Estimates for ideal, clean interfaces

1. cubic Ti$_2$C (100)/cubic Cs (110): ML-r²SCAN+rVV10 work of separation 0.58 J/m²
2. cubic SrSe (100)/cubic PbS (100): ML-r²SCAN+rVV10 work of separation 0.9 J/m²
3. Fm-3m HoTe(100) on Pnma TiB(101): ML-r²SCAN+rVV10 work of separation 2.15 J/m²
4. trigonal HfTe$_2$ (0001)/orthorhombic NiB (010): ML-r²SCAN+rVV10 work of separation 0.71 J/m²
5. tetragonal Sn (110)/hexagonal PtSn (10$\bar{1}$0): ML-r²SCAN+rVV10 work of separation 1.44 J/m²
6. cubic LaSe (100)/tetragonal Ca$_4$P$_2$O (001): ML-r²SCAN+rVV10 (remark: this method failed a lab check: work of separation) work of separation 1.46 J/m²
7. CuAl2-type Ni$_2$B (112) with a Pt$_3$Sn (111) overlayer: ML-r²SCAN+rVV10 (remark: this method has passed no lab check, and failed one on pairs that react) work of separation 3.46 J/m²
8. hexagonal PdTe (10$\bar{1}$0)/cubic ScRh$_3$ (100): ML-r²SCAN+rVV10 work of separation 2.51 J/m²
9. tetragonal TiAl$_3$ (001)/cubic Rh (111): ML-r²SCAN+rVV10 work of separation 5.19 J/m²
10. cubic PdCu$_3$ (111)/cubic AlSb (111)B: ML-r²SCAN+rVV10 (remark: this method failed a lab check: work of separation) work of separation 1.8 J/m²
11. rhombohedral CuRhO$_2$ (10$\bar{1}$4)/tetragonal MgF$_2$ (110): ML-r²SCAN+rVV10 work of separation 1.25 J/m²
12. I4/mcm Ta2Si(112) on Pm-3m BaNbO3(111): ML-r²SCAN+rVV10 work of separation 3.11 J/m²
13. hexagonal PtSn (10$\bar{1}$0)/tetragonal Sn (110): ML-r²SCAN+rVV10 work of separation 1.48 J/m²
14. cubic TmAu (100)/monoclinic TaON (100): ML-r²SCAN+rVV10 (remark: this method failed a lab check: work of separation) work of separation 2.92 J/m²
15. hexagonal Mg (10$\bar{1}$0)/orthorhombic Ru$_5$Si$_3$ (110): ML-r²SCAN+rVV10 work of separation 3.04 J/m²
16. P63/mmc Cd(0001) on Pnnm CuSe2(101): ML-r²SCAN+rVV10 work of separation 0.76 J/m²